Estimates, from a fitted model

# ML-estimated fundamental band gap [eV]; ML-estimated Debye temperature Θ_D [K]; ML-estimated high-frequency dielectric constant; ML-estimated linear thermal expansivity [×10⁻⁶ K⁻¹]; ML-estimated low-frequency dielectric constant
Cs4Ag9(GeS3)4 | 2.40 180 5.2 17.5 9
In0.065B0.935N | 4.72 980 3.92 4.0 7.2
B2MgO4 (No. 122) | 8.49 930 2.68 6.1 6.7
Cs2CoGe3Se8 | 1.84 160 5.3 17.5 9
CaSiSbBrO4 | 3.76 330 3.62 13.1 11
CrSnSe3 | 0.68 210 11.0 11.7 16
Sm3CuSb2S2 | 0.69 270 11.9 12.9 20
Bi1.9Sb0.1Te2Se | 0.26 170 27.3 15.5 90
NaSr3SbSe3S2 | 1.90 230 6.1 17.8 19
ZnSnSbP | 0.83 280 12.7 8.0 16
P4Pb9S15 | 2.03 170 8.6 17.7 36
Lu2Ni0.9Sr0.1MnO6 | 1.64 420 5.2 9.7 17
NaSc5Cd2Se10 | 1.66 220 6.7 10.4 15
Tl(SiSe2)2 | 2.04 160 6.8 15.8 13
Cs2SnI5.36Br0.64 | 1.25 100 4.67 40.0 9
Fe0.08Mn0.92Ga2Se4 | 2.45 240 6.5 8.5 10